Surrogate-model predictions

## cubic TiC (100) with a cubic RuAl (111) overlayer
ML-predicted r2SCAN+rVV10 results
W_sep: 3.32 J/m^2

## P63/mmc Ti(10-11) on Pm-3m CoAl(100)
ML-predicted r2SCAN+rVV10 results
W_sep: 6.65 J/m^2